1. Mg3Te2S [Cc], interstitial H, in the growth that favours it most: ML-r2SCAN+rVV10 with HSE06 band edges (remark: further charges may be stable) formation energy ΔEf with the Fermi level at the center of the bandgap 1.79 eV
2. tetragonal K₂CaP₄O₁₂ [I-4]: ML-HSE06 estimated energy band gap 7.70 eV
3. monoclinic Hg₂P₃Na [C2/c]: ML-r2SCAN+rVV10 mh* 0.49 mₑ
4. monoclinic Sr₂Ti₃O₈ [C2/m], substitutional aluminum impurity at the titanium site (Al_Ti): ML-DD-RSH-CAM (remark: further charges may be stable) (0/+) charge transition level above the VBM 1.84 eV
5. CeMoO4Cl [P21/c]: ML-r2SCAN+U estimated energy band gap 1.35 eV
6. TiSe contact on ZnO (0001): ML-r2SCAN with HSE06 band edges (remark: this method failed a lab check) electron injection barrier -0.74 eV
7. amorphous Sb22As18Ge13S27Te20: ML-HSE06 (remark: a learned potential made the glass) estimated bandgap energy with band tails omitted 1.66 eV
8. glassy Nb₀.₆₄Y₀.₃₆O₂.₁₄: ML-r2SCAN (remark: a learned potential made the glass) dielectric constant κ (static) 21.7
9. In8Al24SbP31 [R3m]: ML-r2SCAN formation energy -0.61 eV per atom
10. orthorhombic SrB₂O₄ [Pbcn]: ML-HSE06 estimated energy band gap 6.87 eV
11. cubic Cu₃VS₄ [P-43m], hydrogen interstitial defect (Hᵢ): ML-DD-RSH-CAM (remark: further charges may be stable) (0/+) charge transition level above the VBM 0.42 eV
12. orthorhombic Ba₃MgGeP₄ [Pnna]: ML-r2SCAN static dielectric constant 16.9
13. orthorhombic Ba₂MgAs₂ [Cmc2₁], substitutional sodium impurity at the barium site (Na_Ba): ML-DD-RSH-CAM (remark: further charges may be stable) (0/+) charge transition level above the VBM 0.01 eV
14. P63/mmc Er(10-11) on Pnma SnS(100): ML-r2SCAN+rVV10 with HSE06 band edges (remark: this method failed a lab check; 4f levels left out) electron injection barrier 0.20 eV
15. scheelite-type ErVO₄, temperature: 300 K: ML-r2SCAN lattice thermal conductivity κ_pure of isotopically pure material 6.8 W/(m K)
16. Ge/Si₀.₀₆₂₅Ge₀.₉₃₇₅ heterojunction, (001) orientation, at the in-plane lattice constant of Si₀.₅Ge₀.₅: ML-HSE06 with spin–orbit coupling (remark: this method failed a lab check) conduction band offset Ec(Si₀.₀₆₂₅Ge₀.₉₃₇₅) − Ec(Ge) -0.01 eV
17. bcc K (110)/triclinic CaGe₂O₅ (10-1) interface, coincidence cell 3: ML-r2SCAN+rVV10 with HSE06 band edges (remark: this method failed a lab check) electron injection barrier 1.01 eV
18. hexagonal CdIr₂Al₉ [P6/mmm]: ML-r2SCAN bare plasma frequency ωpl 3.82 eV
19. glassy boron oxynitride (BO₀.₆₂₉N₀.₅₈₁): ML-r2SCAN+rVV10 (remark: a learned potential made the glass) energy of formation ΔEf -1.69 eV per atom
20. amorphous Ta49Ge26Hf25 oxide: ML-r2SCAN with HSE06's shift (remark: a learned potential made the glass; this method failed a lab check) estimated Tauc band gap 4.94 eV
21. L12 CuAu₃ (110)/β′-NbRu (101): ML-r2SCAN+rVV10 (remark: this method failed a lab check) ideal work of separation (W_sep) 3.59 J/m²
22. orthorhombic CsKCuPO₄ [P2₁2₁2₁]: ML-r2SCAN (remark: without LO-TO splitting) highest optical phonon frequency at Γ 1093 cm-1
23. monoclinic BaTeO₂ [C2/c]: ML-r2SCAN+rVV10 incompressibility 39.6 GPa
24. SnGeTe2Se8 [C2]: ML-r2SCAN+rVV10 formation energy -0.16 eV per atom